# Surrogate-model predictions for materials that may not exist (not calculations)

Y₆Co₂Au (space group Immm) | ML-r²SCAN | mean field temperature 396 K
Y4Cu11Ge33PdPt3 (space group R3) | ML-r²SCAN | reflectance (450 nm) 61 %
Na₆UO₆ (space group R3̄m) | ML-r²SCAN | vibrational free energy (298 K) 20 meV/atom
FeRh₂In (space group Fm3̄m) | ML-r²SCAN | permittivity at 633 nm (ε2) 27
La3ReO8 (space group Cmcm) | ML-r²SCAN | Poisson ratio 0.31
Si₆B₃Mo₅Rh₃ (space group I4/mcm) | ML-r²SCAN | hydrostatic bulk modulus 257 GPa
V₂RuN (space group Cmcm) | ML-r²SCAN | permittivity at 633 nm (ε1) -1
ScNi₆Cu (space group Fm3̄m) | ML-r²SCAN | daylight through a 10 nm film 22 %
BaRuClF4 (space group Pbcm) | ML-r²SCAN shifted to the HSE06 gap | refractive index at 589 nm (along c) 1.9
amorphous Zn-H (48 at.% H, balance Zn, 1.760 g/cc) | ML-r²SCAN+rVV10 (remark: a learned potential made the glass; the potential biases the coordination) | mean coordination 5
Pt₂Mg₂C (space group Pm) | ML-r²SCAN | Poisson ratio 0.34
CoPd₆Sb (space group P4/mmm) | ML-r²SCAN | largest spin moment within a sphere 2.4 μB